Estimates, from a fitted model

# ML-estimated bulk modulus B [gigapascals]; ML-estimated rigidity [gigapascals]
Ti0.0335Ir0.6365Se2, 89 48
SrNaAlN2 (C2/m), 91 55
Mn4Si3Zn3SeO12, 111 38
Co2CdTa2O10 (P21/c), 145 58
ScNb6NiSn2, 148 69
NaAsH7NO4, 22.5 12
HGaSi2O6, 65 52
BaYbSi4N7, 177 110
LaRu4Sn12, 97 46
MnSi0.3Ge0.7O4, 87 54
Mg2.97Zn0.03MoNbO8.5, 89 47
Ti3Os, 168 66
KSc(SiO3)2, 91 57
Re3Sb, 238 100
Na0.47Ca0.53Mg0.46Ti0.54Si2O6 (C2/c), 114 60
SiO1.84S0.16, 42.4 36
Yb2YP3, 97 46
RbNaO, 35.5 16
Sc3H8, 91 61
SbCl4.9H0.1, 7.6 4.2
Zr6.22Mn0.73Te1.025S1.025, 118 60
FeV0.6Mo1.4O4, 159 54
SiB4, 169 130
LiAg3(CrO3)2, 118 41